{"compound": "Zr2Ca4Sb3P3O20", "space_group": "P-1, #2", "system": "Pb_Sb defect", "method": "ML-HSE06", "remark": "further charges may be stable", "transition level above valence band (0/-1) [eV]": 1.26}
{"compound": "Cu3AgO2", "space_group": "R-3m, #166", "system": "H_i defect", "method": "ML-r²SCAN with HSE06 band edges", "remark": "further charges may be stable", "transition level above valence band (0/-1) [eV]": 1.71}
{"compound": "yttrium oxyfluoride", "space_group": "R-3m, #166", "system": "O_F defect", "method": "ML-HSE06", "remark": "further charges may be stable", "transition level above valence band (0/-1) [eV]": 1.08}
{"compound": "Sn2Al2O7", "space_group": "C2/m, #12", "system": "V_Sn defect", "method": "ML-r²SCAN with HSE06 band edges", "remark": "further charges may be stable", "transition level above valence band (0/-1) [eV]": 2.39}